Estimates from a network trained on simulations for possibly hypothetical materials (not first-principles results).

triclinic B5O6(AsO4) (P1, #1), neutral point defect V_{O}, in the oxygen-rich limit
functional: ML-r2SCAN
formation energy: 2.52 eV

orthorhombic Hf4GeN2 (Cmcm, #63)
functional: ML-r2SCAN
bulk modulus: 201 GPa

melt-quenched amorphous 88.7Al2O3-11.3ZrO2 (mol%)
functional: ML-r2SCAN
remark: a learned potential made the glass
static dielectric constant: 9.3

nickel (100)–monolayer antimonene interface
functional: ML-r2SCAN+rVV10 with HSE06 band edges
remark: this method failed a lab check
electron barrier: 0.94 eV

triclinic SrZn3Ga2 (P-1, #2)
functional: ML-r2SCAN
estimated band gap: 0.00 eV

melt-quenched amorphous Si0.61Y0.28La0.11O1.182N0.415
functional: an ML model of a learned potential
density: 3.91 g/cm³

C15H20N2O3 (Cc)
functional: ML-r2SCAN+rVV10
formation energy: -0.21 eV per atom

melt-quenched amorphous 78SiO2-22SrO (mol%)
functional: ML-r2SCAN
remark: a learned potential made the glass
estimated gap with tail states: 4.33 eV

MgRuSb (P4/nmm)
functional: ML-r2SCAN+rVV10
estimated band gap: 0.00 eV

orthorhombic RaMn2Os (Cmcm, #63)
functional: ML-r2SCAN
bulk modulus: 42.3 GPa

cubic Sr6ZrO8 (Fm-3m, #225), point defect Li_{Sr}
functional: ML-DD-RSH-CAM
remark: further charges may be stable
transition level above valence band (0/-1): 2.26 eV

BaHf0.75Ge0.25O3/bismuth scandate heterostructure on SrSnO3(001)
functional: an ML model of a dielectric-dependent hybrid + SOC
remark: this method failed a lab check
hole barrier from the first layer into the second: -1.20 eV

(130) orthorhombic Sr6PdAu5 surface (Cmmm, #65)
functional: ML-r2SCAN+rVV10
surface energy: 0.70 J/m²

Mn impurity in Al at T = 450 K
functional: ML-r2SCAN
free energy of segregation to grain boundaries: -0.10 eV

(131) monoclinic YAgW2O8 surface (C2/m, #12), from the bulk band edges
functional: ML-HSE06
ionization potential: 7.75 eV

thallium (0001)–monolayer bismuth oxychloride interface
functional: ML-r2SCAN+rVV10 with HSE06 band edges
remark: this method failed a lab check
electron barrier: -0.42 eV

orthorhombic Sc5Sb4Te (Immm, #71), paired Te-on-Sc and Sc-on-Te antisites, charge: 0
functional: ML-r2SCAN
energy to exchange two nearby atoms: 5.79 eV

monoclinic KCdAlP2 (P2/m, #10)
functional: ML-DD-RSH-CAM with spin-orbit coupling
estimated band gap: 2.11 eV

Lu2MgZrN4 (I4/mmm), Sc on Lu's site
functional: ML-DD-RSH-CAM
remark: further charges may be stable
transition level above valence band (0/-1): 1.85 eV

(331) cubic MgZn3Te4 surface (P-43m, #215), from the bulk band edges
functional: ML-r2SCAN+rVV10
ionization potential: 5.59 eV

(110) cubic Cu3Rh surface (Pm-3m, #221)
functional: ML-r2SCAN
work function: 4.64 eV

monoclinic TiScNbO2 (Cm, #8)
functional: ML-r2SCAN
formation energy: -2.31 eV per atom

Rb3Ca2La2Hg9Au2 (Immm)
functional: ML-r2SCAN
formation energy: -0.47 eV per atom

(010) orthorhombic Cu2MgSiSeO3 surface (Pmn21, #31)
functional: ML-r2SCAN
ionization potential: 4.74 eV